Machine-learning estimates for possibly hypothetical materials (not first-principles results)

| compound | space group | method | remark | highest Γ-point phonon frequency [cm-1] |
|---|---|---|---|---|
| HfV4B12 | Pmc2_1 | ML-r2SCAN | without LO-TO splitting | 982 |